Lu₂O₂Po (space group I4/mmm, #139); ML-r²SCAN; high-frequency dielectric constant ε∞ (r2SCAN): 7.75
copper manganese tin sulfide (Cu₂MnSnS₄) (space group I4̄2m, #121), antimony dopant on a tin site (SbSn); ML-HSE06 (remark: further charges may be stable); E(0/+1) - E_VBM: 0.66 eV
HfTiO4 (space group P-1), (01-2) surface; ML-RPBE; ΔE_Cl (RPBE): 0.70 eV
aluminium antimonate (AlSbO₄) (space group P2₁/c, #14), antimony-on-aluminum antisite defect (SbAl); ML-HSE06 (remark: further charges may be stable); E(0/+1) - E_VBM: 3.17 eV
amorphous Ge93Ba7 oxide; ML-r2SCAN with HSE06's shift (remark: a learned potential made the glass; this method failed a lab check); estimated optical band gap (Tauc): 4.59 eV
CsSmCdTe₃ (space group Cmcm, #63), cadmium-on-cesium antisite defect (CdCs); ML-r2SCAN+rVV10 with HSE06 band edges (remark: further charges may be stable; 4f levels left out); E(-1/0) - E_VBM: 0.94 eV
La₃CrS₆ (space group Pnnm, #58); ML-r2SCAN+rVV10 (remark: without LO-TO splitting); highest optical phonon frequency at Γ: 381 cm-1
Sc₂AlSb₃O₁₂ (space group P2₁/c, #14), antimony-on-aluminum antisite defect (SbAl), in the growth limit that most favours this defect; ML-r2SCAN with HSE06 band edges (remark: further charges may be stable); formation energy (EF = Eg/2): -0.38 eV
Sc₃RhGa₃Ge₂ (101̄0) (space group P6̄2m, #189); ML-r²SCAN; work function: 3.58 eV
β-(Al₀.₁₂₅Ga₀.₈₇₅)₂O₃/β-Ga₂O₃ on β-AlIn₀.₂₅Ga₀.₇₅O₃(001); an ML model of a dielectric-dependent hybrid + SOC (remark: this method failed a lab check); valence band lineup (β-Al₀.₂₅Ga₁.₇₅O₃ measured from β-Ga₂O₃): 0.00 eV
C2/m Gd3BiO3(100) on P3221 SiO2(10-10); ML-r2SCAN+rVV10 with HSE06 band edges (remark: 4f levels left out); valence band lineup (Gd₃BiO₃ measured from SiO₂): 5.90 eV
KAsOBr₂ (space group Im3̄, #204); ML-HSE06; electronic dielectric constant: 3.32
KOsBeH₇ (100) (space group P1̄, #2), from the bulk band edges; ML-HSE06; VBM depth below vacuum: 6.53 eV
DyReCu (001) (space group Imma, #74); ML-r²SCAN; work function: 3.40 eV
Pa3̄ ZnSe₂(100)/C2/m Al₂O₃(100) stack; ML-r2SCAN+rVV10 with HSE06 band edges; valence band lineup (ZnSe₂ measured from Al₂O₃): 2.21 eV
TlPt₂Se₃ (space group P3̄m1, #164), yttrium dopant on a selenium site (YSe); ML-r2SCAN with HSE06 band edges (remark: further charges may be stable); E(0/+1) - E_VBM: 0.43 eV
amorphous SiZrON (34.2 at.% Si, 2.2 at.% Zr, 45.2 at.% O and 18.4 at.% N); ML-r2SCAN with HSE06's shift (remark: a learned potential made the glass; this method failed a lab check); estimated optical band gap (Tauc): 4.44 eV
Lu₆Sc₂UO₁₅ (space group P2/c, #13), oxygen vacancy diffusion, ion charge: -2, path: the easiest; ML-r2SCAN on a learned potential's paths; activation barrier for hopping: 0.81 eV
In0.3125Ga0.6875P/Al0.1875Ga0.8125P on GaAs(001); ML-HSE06 + SOC (remark: this method failed a lab check); valence band lineup (In₀.₃₁₂₅Ga₀.₆₈₇₅P measured from Al₀.₁₈₇₅Ga₀.₈₁₂₅P): -0.02 eV
HgBi₂O₄ (space group I4̄2m, #121); an ML model of an optimally tuned hybrid with spin-orbit coupling; estimated bandgap: 2.79 eV
Al₄Cd₄Si₃GeAs₁₂ (010) (space group Cc, #9); ML-r²SCAN; surface energy: 0.66 J m⁻²
Fr3CoH6 (space group Fm-3m); ML-HSE06; estimated bandgap: 3.75 eV
BaGe₂As₂ (space group P4₂mc, #105), neutral vacant arsenic site (VAs), As-rich limit; ML-r²SCAN; E_form: 1.84 eV
P-3m1 HfS2(0001) on I-42d CuInSe2(110); ML-r2SCAN+rVV10 with HSE06 band edges; valence band lineup (HfS₂ measured from CuInSe₂): -1.13 eV
Zr₁₅N₁₆ (space group P1̄, #2), zirconium vacancy diffusion, path: the easiest; ML-r2SCAN on a learned potential's paths; activation barrier for hopping: 2.95 eV
Pm3̄m BaZrO₃(100)/Pnma Ru₂Si(010); ML-r2SCAN+rVV10 (remark: this method failed a lab check); work of separation per unit area: 1.61 J m⁻²
SrTa6Ni7Pt8 (space group Cmmm); ML-r²SCAN; plasma frequency: 2.74 eV
P-3m1 Ti2O(0001) on Fm-3m CeO2(111); ML-r2SCAN+rVV10 (remark: this method failed a lab check); work of separation per unit area: 3.80 J m⁻²
amorphous Zr69P31 oxide; ML-r²SCAN (remark: a learned potential made the glass); static relative permittivity: 15.0
LaYScZn (space group P4mm, #99); ML-r²SCAN; plasma frequency: 2.81 eV
Ba₄Pu₂CuO₁₁ (space group C2/c, #15); ML-r2SCAN+rVV10, without spin-orbit coupling, averaged at 300 K, over all directions; mean hole effective mass mh*: 8.6 m_e
W₂(PO₄)₃ (space group P2₁/c, #14); ML-HSE06; estimated bandgap: 1.06 eV